Hf3PSeN5 (P21) by ML-r²SCAN => dimensionless Fröhlich coupling strength for electrons 1.2
Cr₂Pt₆B (Fm3̄m, No. 225) by ML-r²SCAN => logarithmic derivative of the magnetic moment with respect to volume 0.4
Tm₂PdV₂ (Immm, No. 71) by ML-r²SCAN => spin-orbit-corrected cohesive energy E_coh 4.6 eV per atom
ScSnSbO6 (P42nm) by ML-r²SCAN => zero-point energy 73 meV per atom
LuAgSe₂ (P2₁2₁2₁, No. 19), T = 300 K by ML-r²SCAN => median heat-carrier lifetime 14 ps
Cs2Li4Sb3PbBr17 (P1) by ML-r2SCAN+rVV10 => spin-orbit-corrected cohesive energy E_coh 2.7 eV per atom
NiGaTi₂S₆ (P2₁/m, No. 11) by ML-r²SCAN => speed of sound (longitudinal) 4.8 km/s
PrNiIn₂ (Cmcm, No. 63) by ML-r²SCAN (remark: 4f moments left out) => transport spin polarization Pt 8 %